At the ML-r2SCAN+rVV10 with HSE06 band edges level, Fm-3m Al(111) on Fm-3m CaSe(100) (remark: this method failed a lab check) shows an electron barrier of 1.0 eV.
According to ML-r2SCAN+rVV10 with HSE06 band edges, TiPtGe(100) [F-43m] with a NbSe2(0001) [P6_3/mmc] overlayer (remark: this method failed a lab check) has an electron barrier of 0.9 eV.
According to ML-r2SCAN+rVV10 with HSE06 band edges, Zr3N4(101) [Pnma] with a PrH2(111) [Fm-3m] overlayer (remark: this method failed a lab check; 4f levels left out) has an electron barrier of 0.1 eV.
According to ML-r2SCAN+rVV10 with HSE06 band edges, K2MgH4(001) [I4/mmm] with a Cu(100) [Fm-3m] overlayer, coincidence cell 2 (remark: this method failed a lab check) has an electron barrier of 1.4 eV.
At the ML-r2SCAN+rVV10 with HSE06 band edges level, BaMg2P2(10-11) [P-3m1] with a CoGe2(110) [Cmce] overlayer (remark: this method failed a lab check) shows an electron barrier of 0.6 eV.
According to ML-r2SCAN+rVV10 with HSE06 band edges, MoS2(0001) [P6_3/mmc] with a NbIr(110) [P4/mmm] overlayer (remark: this method failed a lab check) has an electron barrier of 0.6 eV.
According to ML-r2SCAN+rVV10 with HSE06 band edges, SrGa4O7(100) [C2/c] with an Au(100) [Fm-3m] overlayer (remark: this method failed a lab check) has an electron barrier of 2.1 eV.
According to ML-r2SCAN+rVV10 with HSE06 band edges, HfSe2(0001) [P-3m1] with a NdGa2(0001) [P6/mmm] overlayer (remark: this method failed a lab check; 4f levels left out) has an electron barrier of 0.1 eV.